Task: estimate the ML-hybrid DFT (HSE06) result for Sr4As2O in Cc.
Answer: estimated electronic band gap 1.94 eV

Task: estimate the ML-hybrid DFT (HSE06) result for MnPOSr2 in Cc.
Answer: estimated electronic band gap 1.60 eV

Task: estimate the ML-hybrid DFT (HSE06) result for Cu4NdSi2 in P4_2/mnm (remark: 4f levels left out).
Answer: estimated electronic band gap 0.00 eV

Q: What does ML-hybrid DFT (HSE06) give for AuAgTaRbS6 in C2/c?
A: The estimated electronic band gap is 1.77 eV.

Q: What does ML-G0W0 with spin-orbit coupling give for Tl2PbTiS4 in C2/c?
A: The estimated electronic band gap is 1.98 eV.

Task: estimate the ML-DD-r²SCANH with spin-orbit coupling result for Mo4Sn6AgVO18 in P-4m2.
Answer: estimated electronic band gap 1.98 eV

Task: estimate the ML-hybrid DFT (HSE06) result for Si10H8N4O2 in P-6m2.
Answer: estimated electronic band gap 3.06 eV

Task: estimate the ML-hybrid DFT (HSE06) result for LaAu6Ga4 in P-6.
Answer: estimated electronic band gap 0.00 eV